| Compound | Space group | Case | Functional | Remark | Result |
|---|---|---|---|---|---|
| C12H12O6P2 | #1 | - | ML-r²SCAN+rVV10 | - | bulk modulus B 15 GPa |
| CdNi7Rh16Se28S4 | #8 | neutral vacant Ni site (Vac_Ni), Ni-rich growth conditions | ML-r²SCAN | - | ΔE_f 0.8 eV |
| Rb2TaNiSe4 | #70 | - | ML-r²SCAN | - | estimated energy gap 0.7 eV |
| amorphous lanthanum niobium bismuth oxide (La0.47Nb0.27Bi0.26O1.77) | - | - | ML-r²SCAN with HSE06's shift | a learned potential made the glass; this method failed a lab check | estimated optical gap E_opt from Tauc extrapolation 3.9 eV |
| V4Se5 | #11 | - | ML-r²SCAN+rVV10 | - | bulk modulus B 67 GPa |
| AgNiF5 | P-1 | - | ML-PBEsol+U | - | optical dielectric constant 5.6 |
| I4/mmm Y2BiO2(001) on C2/m Y2Si2O7(010), fit 2 | - | - | ML-r²SCAN+rVV10 | this method failed a lab check | work of interfacial separation 1.5 J m-2 |
| Cmcm Sr2Ta2O7(010) covered by R-3m RbSmO2(10-14) | - | - | ML-r²SCAN+rVV10 | this method failed a lab check | work of interfacial separation 0.8 J m-2 |
| Pm-3m KZnF3(110) covered by P-3m1 HfTe2(0001), lattice match 2 | - | - | ML-r²SCAN+rVV10 | this method failed a lab check | work of interfacial separation 0.2 J m-2 |
| Na4Zr5O12 | #164 | (0001) face | ML-r²SCAN | - | surface formation energy 0.5 J m-2 |
| TlCo3O8 | P21/m | (001) surface | ML-r²SCAN | - | surface formation energy 0.4 J m-2 |
| ScAl2N3 | Amm2 | - | ML-r²SCAN | - | optical dielectric constant 5.2 |